Al₇GaO₁₂ in R3̄, N substitutional on O by ML-HSE06 (remark: further charges may be stable) → (-/0) level relative to the valence band maximum 2.8 eV
Ir₃Hf/a-HfO₂ interface, interfacial oxygen 2 nm⁻² by ML-r2SCAN (remark: a learned potential made the glass; this method failed a lab check) → effective work function 4.5 eV